Machine-learning estimates, not calculations

Crystal  Space group  Case  Theory  Remark  Result
corundum (Al2O3)  -  1NN complex of the Sr-on-Al substitution with a vacancy left by a missing Al atom  ML-estimated HSE06  -  fixed-charge binding energy for Sr_Al(-1) + v_Al(-3) → Sr_Al–v_Al(-4) -0.49 eV
diamond  -  complex of a Cr atom at an interstitial site and a F interstitial  estimated HSE06  shallow levels aren't counted  transition level above valence band (0/-1) 4.94 eV
hexagonal La2O3  P-3m1  S_O substitution beside F replacing an O atom  ML-estimated HSE06  -  binding energy (positive if they attract) (between neutral defects) 0.22 eV
bixbyite Y2O3  -  nearest-neighbor pair of substitutional Si on the Y sublattice and a Mg_Y substitution  ML-predicted HSE06  -  equilibrium binding energy at the conduction band's bottom -0.09 eV
YOF  R-3m  vacancy-mediated beryllium diffusion, rhombohedral, on Y's site, paired with a vacancy of Y, charge -4  estimated HSE06  -  diffusion barrier 2.45 eV
monoclinic HfO2  P21/c  Ca_Hf-I_O complex  ML-predicted HSE06  -  binding energy of the -3 complex 0.51 eV
w-AlN  -  Cd_Al-N_i pair  ML-HSE06  -  complex binding energy with E_F at the conduction band's bottom -1.16 eV
wurtzite BeO  -  first-neighbour pair formed by I at a site normally held by O and Li on the Be sublattice  surrogate HSE06  shallow levels aren't counted  +2/+1 level, VBM-referenced 1.26 eV
rutile SnO2  P42/mnm  Ge on Sn's site next to interstitial K  ML-estimated HSE06  -  binding energy (positive if they attract) (between neutral defects) 0.2 eV
SiGe, ordered as zinc blende (the real alloy is random)  -  carbon replacing a silicon atom next to an extra, interstitial silicon atom  ML-predicted HSE06  -  binding energy with the Fermi level at the conduction band's bottom 1.26 eV
ZnS  F-43m  Ru interstitial in charge state +3, zinc-blende  ML-r2SCAN  -  migration energy 1.17 eV
molybdenite (MoS2)  P63/mmc  extra Na atom between lattice sites directly beside the Mo monovacancy  ML-predicted HSE06  shallow levels aren't counted  transition level below conduction band (0/-1) 1.11 eV
4H-SiC  P63mc  Mg on Si's site next to Zn on Si's site  surrogate HSE06  -  binding energy for all-neutral constituents 0.49 eV
silicon  -  substitutional N on the Si site in the first coordination shell of one Ag atom in place of a host Si atom  surrogate HSE06  -  stabilization energy of the pair in Ag_Si(-1) + N_Si(0) → Ag_Si–N_Si(-1) 2 eV
β-Si3N4  P63/m  Ge replacing a Si atom next to an extra, interstitial Na atom  surrogate HSE06  -  reaction energy gain for Ge_Si(0) + Na_i(+1) → Ge_Si–Na_i(+1) 0.1 eV
α-quartz SiO2  -  Sn_Si substitutional defect in the first coordination shell of substitutional Cd on the Si site  ML-estimated HSE06  shallow levels aren't counted  E(+1/0) − E_VBM 0.45 eV
monoclinic Ga2O3  -  extra, interstitial H atom beside substitutional Nb on the Ga sublattice  estimated HSE06  -  fixed-charge binding energy (q = +2) -0.36 eV
hafnon, HfSiO4  -  Sn on Hf's site next to interstitial Be  ML-HSE06  -  charge-conserving binding energy for Sn_Hf(0) + Be_i(+2) → Sn_Hf–Be_i(+2) 0.23 eV
BAs  -  Bi(i) in the 0 charge state, zinc-blende  ML-r2SCAN  -  rate-limiting migration barrier 1.81 eV
argutite (GeO2)  -  nearest-neighbor pair of a N interstitial and Nb at a Ge site  ML-estimated HSE06  -  binding energy for Nb_Ge(+1) + N_i(+1) → Nb_Ge–N_i(+2) -0.01 eV
zinc-blende ZnSe  F-43m  B on Zn's site next to interstitial Zn  ML-estimated HSE06  -  binding energy associated with B_Zn(+1) + Zn_i(+2) → B_Zn–Zn_i(+3) -0.38 eV
zircon, ZrSiO4  -  single Mg atom replacing Zr and one Li atom in place of a host Zr atom on neighbouring sites  ML-HSE06  -  binding energy of the complex formed via Li_Zr(-3) + Mg_Zr(-2) → Li_Zr–Mg_Zr(-5) -1.74 eV
wurtzite GaN  P63mc  complex of As at a Ga site and an extra, interstitial Na atom  ML-HSE06  shallow levels aren't counted  transition level for +3/+1 relative to the VBM 1.85 eV
AlAs  -  interstitial Cd atoms, q = 0, zinc-blende  ML-estimated r2SCAN  -  hopping barrier for long-range diffusion 0.89 eV